Estimates from a network trained on simulations for materials that may not exist.

When Pt2Al2O7 (F222) is calculated with ML-r2SCAN, the ε_s is 11.